Estimated by a model fitted to DFT

m-HfO2, B_Hf-Mg_Hf pair / ML-HSE (remark: shallow levels aren't counted) / (-1/0) defect level above the top of the valence band 1.11 eV
θ-Al2O3 (space group No. 12), Si_O-C_i pair / ML-HSE (remark: shallow levels aren't counted) / (+1/+2) defect level above the top of the valence band 2.96 eV
4H-SiC, Cl_Si-Hf_C pair / surrogate HSE (remark: shallow levels aren't counted) / (+1/+2) defect level above the top of the valence band 1.14 eV
diamond cubic Si (space group Fd-3m), interstitial Fe next to interstitial Mn / ML-HSE (remark: shallow levels aren't counted) / (+1/+2) defect level above the top of the valence band 0.34 eV